compound  space group  theory  localized surface plasmon resonance quality factor −ε1/ε2 at 633 nm
CuTe  P-3m1  ML-r²SCAN+rVV10  1.16